# Neural-network predictions for known or invented materials (not calculations)

[ML-r2SCAN] Er3Si5 on ZnTe (110): interface energy = 0.0 J/m²